Properties predicted by machine learning for known or invented materials (not calculations)

ML-r²SCAN predicts that LaYCu2O4 (10-10) (P-3m1) has a valence band maximum below the vacuum level of 4.5 eV.
ML-r²SCAN gives the (0001) surface of Na2RePo6 (R-3) a valence band maximum below the vacuum level of 4.4 eV.
ML-r²SCAN predicts that ordered AgHg0.5Zn0.5F2 (102) (I-42m) has a valence band maximum below the vacuum level of 6.0 eV.
ML-r2SCAN+rVV10 gives BeGaAsTe (11-20) (R3m) a valence band maximum below the vacuum level of 5.3 eV.
ML-r2SCAN+rVV10 predicts that Co3SnO6 (001) (P2/m) has a valence band maximum below the vacuum level of 5.5 eV.
ML-r²SCAN gives Fr2AgAlCl6 (210) (Fm-3m) a valence band maximum below the vacuum level of 6.1 eV.
ML-r²SCAN predicts that the (100) surface of BaNi2O4 (Pbcm) has a valence band maximum below the vacuum level of 3.0 eV.
ML-r²SCAN predicts that Cs2NaSmF6 (111) (P23) (remark: 4f levels left out) has a valence band maximum below the vacuum level of 6.8 eV.
ML-r²SCAN predicts that PrAgO2 (01-12) (R-3m) (remark: 4f levels left out) has a valence band maximum below the vacuum level of 4.9 eV.
ML-r²SCAN predicts that Mn5Si3O12 (11-1) (C2/c) has a valence band maximum below the vacuum level of 5.4 eV.
ML-r2SCAN+rVV10 predicts that NdAlO3 (101) (Pnma) (remark: 4f levels left out) has a valence band maximum below the vacuum level of 6.0 eV.
ML-r²SCAN predicts that NaZn3SiS3 (1-10) (P-1) has a valence band maximum below the vacuum level of 4.8 eV.
ML-r²SCAN gives BiY(LuO3)2 (10-14) (R-3) a valence band maximum below the vacuum level of 5.1 eV.
ML-r²SCAN predicts that Y8Sc7CrO24 (021) (P-1) has a valence band maximum below the vacuum level of 5.0 eV.
ML-r²SCAN predicts that SmScSeO2 (110) (Pna21) (remark: 4f levels left out) has a valence band maximum below the vacuum level of 5.3 eV.
ML-r2SCAN+rVV10 predicts that the (100) surface of InRuO4 (I41md) has a valence band maximum below the vacuum level of 6.5 eV.
ML-r2SCAN+D4 predicts that NdOI (001) (P4/nmm) (remark: 4f levels left out) has a valence band maximum below the vacuum level of 6.8 eV.
ML-r2SCAN+rVV10 gives Rb2Te (111) (Fm-3m) a valence band maximum below the vacuum level of 3.4 eV.
ML-r2SCAN+rVV10 gives LiCa2Y2SbS4 (31-2) (C2/m) a valence band maximum below the vacuum level of 4.0 eV.
ML-r2SCAN+rVV10 predicts that the (10-1) surface of GaAlAs2 (P1) has a valence band maximum below the vacuum level of 5.4 eV.
ML-r²SCAN gives the (0001) surface of Na3TiNbTcN6 (R3) a valence band maximum below the vacuum level of 2.1 eV.
ML-r²SCAN gives Al2WO6 (100) (P42/mnm) a valence band maximum below the vacuum level of 8.2 eV.
ML-r2SCAN+rVV10 gives Rb4Ti2Ag6Ge3O15 (100) (Cm) a valence band maximum below the vacuum level of 4.6 eV.
ML-r2SCAN+rVV10 gives MgInAsTe (102) (I212121) a valence band maximum below the vacuum level of 5.5 eV.